Output of a DFT surrogate for known or invented materials

We ran ML-r²SCAN+U on tetragonal MgPtS2 (I4_122) and found that its bulk modulus is 84 GPa. We ran ML-r²SCAN+rVV10 on a film of D022 NbGa3(001) on NdBr(001) [P4_2/ncm] (remark: this method failed a lab check) and found that its work of separation is 0.87 J/m². When TiNi on ZnS(001) is calculated with ML-r²SCAN, the interface energy is -0.20 J/m². We ran ML-r²SCAN+rVV10 on amorphous Si57Al23Zr12B8 oxynitride with 45% N (remark: a learned potential made the glass) and found that its Young's modulus is 147 GPa. When cubic Fe3Sb5O12 (I-43m) is calculated with ML-r²SCAN, the estimated band gap is 1.53 eV. We ran ML-r²SCAN on monoclinic Ca4TeS3 (C2/c) and found that its hole mass is 0.74 m_e. We ran ML-r²SCAN on a learned potential's paths on lead vacancy diffusion in orthorhombic CaPb2Bi2 (Cmcm) (path: the easiest) and found that its migration barrier is 0.48 eV. We ran ML-r²SCAN on Au alloyed with Zr (T = 750 K) and found that its free energy of segregation to grain boundaries is -0.18 eV.